In place of calculations or measurements, all entries below give a machine-learned model's estimate of what the named method would yield. Some random noise has been added.

If you need the sequential binding energy (energy with which the preformed neutral cluster holds one further neutral interstitial) for an extra Ni atom between lattice sites held at the dopant-decorated vacancy Bi2V in diamond-cubic Ge (Fd-3m), ML-HSE06 hybrid DFT gives 1.8 eV.
We consider the Mg-Mn pair (MgGe–MnGe) in Ge, for which the ML-HSE06 hybrid DFT binding energy (positive if they attract) (between neutral defects) is about 0.6 eV.
At the ML-HSE06 hybrid DFT level, the association energy (> 0 is attractive) for neutral defects for a Sr_{Ge}-Cr_{Ge} pair in Ge is 1.9 eV.
Property: interstitial binding energy (relative to the existing neutral cluster and a distant neutral interstitial, positive if bound); system: a dopant-vacancy complex of composition Mg2V in diamond-cubic germanium after capturing an interstitial Cl atom; ML-HSE06 hybrid DFT value: 3.6 eV.
In ML-HSE06 hybrid DFT, the binding energy (positive if they attract) (between neutral defects) associated with a pair made of interstitial Mn and interstitial Al in zinc-blende SiGe (ordered alloy) is 0.4 eV.
Evaluating the incremental interstitial binding energy for a single Au interstitial trapped by a monovacancy with two Al substituted in its first shell in diamond-cubic Ge (Fd-3m) (remark: all defects neutral) with ML-HSE06 hybrid DFT gives about 4.70 eV.
Note on an indium–manganese defect pair (In_Ge–Mn_Ge) in diamond-cubic Ge (Fd-3m): association energy for neutral pair from neutral constituents (energy released on pairing) with ML-HSE06 hybrid DFT is 0.16 eV.
The ML-HSE06 hybrid DFT data give the E_b (neutral pair from neutral constituents, energy released on pairing) for the Fe_i-Na_Ge complex in zinc-blende SiGe (ordered alloy structure) as about 2.75 eV.
With the ML-HSE06 hybrid DFT functional, the E_b for neutral defects (isolated defects minus complex) for a lanthanum–palladium defect pair (La_Si–Pdᵢ) in Si works out to 2.13 eV.
The complex binding energy for neutral defects (energy released on pairing) that ML-HSE06 hybrid DFT assigns to the In<sub>Ge</sub>-Ga<sub>Ge</sub> associate in germanium (Ge) is 0.41 eV.
Method: ML-HSE06 hybrid DFT; property: full dissociation energy (cost of separating the cluster into a vacancy and individual dopants, all neutral); structure: the InAsV cluster in diamond cubic Si (Fd-3m); value: 3.6 eV.
The ML-HSE06 hybrid DFT result for the interstitial binding energy (relative to the existing neutral cluster and a distant neutral interstitial, positive if bound) of α-Ge containing a single Ti interstitial attached to a complex of one vacancy and one P on adjoining lattice sites is 3.2 eV.
The ML-HSE06 hybrid DFT result for the complex binding energy (neutral defects, > 0 is attractive) of the Re-Se pair (Re_Si–Se_Ge) in zinc blende SiGe (F-43m, atomically ordered alloy) is 2.1 eV.
The ML-HSE06 hybrid DFT binding energy (positive if they attract) (between neutral defects) for $\mathrm{Ca_{Si}}$-$\mathrm{C_{i}}$ in silicon is about 2.5 eV.
We report the ML-HSE06 hybrid DFT E$_{bind}$ (energy released on pairing) for neutral defects for Ti on Ge's site next to interstitial Mo in diamond-cubic Ge (Fd-3m) as 1.71 eV.
Modelling an interstitial Zr atom trapped by a vacancy whose nearest neighbours include two Sb in diamond-cubic Ge (Fd-3m) with ML-HSE06 hybrid DFT, one finds that the capture energy (drop in energy on adding one neutral interstitial to the neutral cluster) is 1.87 eV.
Entry for the dopant-decorated vacancy SeV in diamond cubic silicon after capturing the Hf_i defect: ML-HSE06 hybrid DFT capture energy (drop in energy on adding one neutral interstitial to the neutral cluster) = about 3.1 eV.
